Learned estimates of DFT results for possibly hypothetical materials (not simulated directly)

the InAlAs2(110)–Ti3Sb interface was studied in ML-r2SCAN with HSE06 band edges (remark: this method failed a lab check), where its electron barrier equals 0.42 eV.
Within ML-r2SCAN with HSE06 band edges, RuGa on GaN(10-10) (remark: this method failed a lab check) is found to have an electron barrier of 1.25 eV.
the SiGe(110)–Ru2B3 interface was studied in ML-r2SCAN with HSE06 band edges (remark: this method failed a lab check), where its electron barrier equals 0.64 eV.
Within ML-r2SCAN with HSE06 band edges, the Ga2AsSb(001)–CrB interface (remark: this method failed a lab check) is found to have an electron barrier of 0.12 eV.
Within ML-r2SCAN with HSE06 band edges, the c-BN(110)–Bi interface (remark: this method failed a lab check) is found to have an electron barrier of 2.21 eV.
the 4H-SiC(0001)–Tb interface was studied in ML-r2SCAN with HSE06 band edges (remark: this method failed a lab check; 4f levels left out), where its electron barrier equals 1.13 eV.
ScCo on AlN(10-10) was studied in ML-r2SCAN with HSE06 band edges (remark: this method failed a lab check), where its electron barrier equals 2.38 eV.
Within ML-r2SCAN with HSE06 band edges, the β-Ga2O3(001)–VP interface (remark: this method failed a lab check) is found to have an electron barrier of 0.37 eV.